Predictions of a model fitted to DFT for known or invented materials (not calculations)

| compound | symmetry | case | theory | remark | result |
|---|---|---|---|---|---|
| intermetallic TaPd2Zn | P3m1 | - | ML-DFT (r2SCAN) | - | ħω of the lowest plasmon 12 eV |
| magnesium indium thallium sulfide Mg2InTlS5 | Cmc21 | evaluated at temperature T = 300 K | ML-r²SCAN+rVV10 | - | heat-capacity-weighted phonon–phonon linewidth in per cent of frequency 4.0 |
| MgInGe2IrSe8 | P-1 | neutral Se vacancy, Se-rich | ML-r²SCAN+rVV10 | - | formation energy without structural relaxation 2.6 eV |
| Hg3CdS4 | I-42m | La on Hg's site | ML-r²SCAN+rVV10 with HSE06 band edges | further charges may be stable | (+/0) donor level below the conduction band 0.0 eV |
| palladium antimonide PdSb2 | Pnma | - | ML-DFT (r2SCAN) | - | product of resistivity and mean free path 22 ×10⁻¹⁶ Ω m² |
| nickel cobalt selenide Ni2CoSe3 | P21/m | - | ML-r²SCAN+rVV10 | - | ρλ along the worst axis 63 ×10⁻¹⁶ Ω m² |
| potassium titanium selenide K2Ti6Se13 | C2/m | - | ML-r²SCAN shifted to the HSE06 gap | - | Abbe number Vd 7 |
| intermetallic Ni4RhPt4 | I4/mmm | - | ML-DFT (r2SCAN) | - | mean imaginary part of the interband dielectric function from 800 to 2500 nm 57 |